ML-r2SCAN meta-GGA gives the (011) surface of HfV2Ni4As4 in Pm a surface energy σ of 1.37 J m-2.

ML-r2SCAN+rVV10 predicts that the (310) facet of ZnIn₂S₄ (zinc indium sulfide) in Fd3̄m has a surface energy σ of 0.69 J m-2.

ML-r2SCAN meta-GGA predicts that Sc₃IrZr₃Si₂ (112̄1) in P6̄2m has a surface energy σ of 1.62 J m-2.

ML-r2SCAN meta-GGA gives C₁₅H₁₃N₅O (011̄) in P1̄ a surface energy σ of 0.07 J m-2.

ML-r2SCAN meta-GGA gives ScYP (001) in P4/nmm a surface energy σ of 0.95 J m-2.

ML-r2SCAN meta-GGA predicts that Y₂Rh₃Cr₅ (130) in Ibam has a surface energy σ of 1.81 J m-2.

ML-r2SCAN meta-GGA predicts that ZrAu₂AsP (102) in P2₁/m has a surface energy σ of 0.63 J m-2.

ML-r2SCAN+rVV10 gives Na₂LiPaSe₄ (001) in P2/m a surface energy σ of 0.42 J m-2.

ML-r2SCAN+rVV10 gives Cu₃Sr₄ (0001) in R3̄m a surface energy σ of 0.36 J m-2.

ML-r2SCAN meta-GGA predicts that AgMoB₂ (111) in Amm2 has a surface energy σ of 1.49 J m-2.

ML-r2SCAN meta-GGA predicts that ordered Hf₀.₂₅Ti₀.₇₅ (0001) in P6₃/mmc has a surface energy σ of 2.10 J m-2.

ML-r2SCAN+rVV10 predicts that Cs₂CoTiS₄ (133) in Fddd has a surface energy σ of 0.28 J m-2.